Estimates for ideal, clean interfaces

Calculations on diyttrium carbide (0001) on antimony telluride (0001) with estimated r2SCAN+rVV10 (remark: this method failed a lab check: work of separation) yield a W_sep of 1.98 J/m^2.
With estimated r2SCAN+rVV10, we obtain for palladium thiophosphate (0001) on RbYS2(0001) a W_sep of 0.31 J/m^2.
Calculations on vanadium monoboride (010) on ScPt3(110) with estimated r2SCAN+rVV10 yield a W_sep of 5.49 J/m^2.
With estimated r2SCAN+rVV10, we obtain for silicon carbide (110) (F-43m) on RbO(011) a W_sep of 0.51 J/m^2.
With estimated r2SCAN+rVV10, we obtain for P41212 Ti5Si4(101) on Pm-3m MgAg(110) a W_sep of 2.26 J/m^2.
With estimated r2SCAN+rVV10, we obtain for copper dialuminide (101) on platinum monogermanide (001) a W_sep of 2.43 J/m^2.
With estimated r2SCAN+rVV10, we obtain for Ba3SnO(100) on cubic lanthanum aluminate (100) (remark: this method failed a lab check: work of separation) a W_sep of 2.16 J/m^2.
With estimated r2SCAN+rVV10, we obtain for lanthanum copper oxysulfide (001) on osmium diantimonide (010) a W_sep of 1.06 J/m^2.
Calculations on P63/mmc Zr3Al3C5(0001) on Fm-3m YPo(100) with estimated r2SCAN+rVV10 yield a W_sep of 1.74 J/m^2.
Calculations on LuRh2(100) on YRh2(110) with estimated r2SCAN+rVV10 yield a W_sep of 3.55 J/m^2.
With estimated r2SCAN+rVV10, we obtain for VRh3(100) on HfMo2(100) a W_sep of 5.38 J/m^2.
With estimated r2SCAN+rVV10, we obtain for P4/mmm TiAlN2(110) [rock salt (100)] on P63mc MoN(10-10) a W_sep of 3.06 J/m^2.